Sb₂Mo₃O₁₂ (space group P2₁/c), Sb_{Mo} center by ML-r2SCAN with HSE06 band edges (remark: further charges may be stable) → transition level above valence band (0/-1) 1.43 eV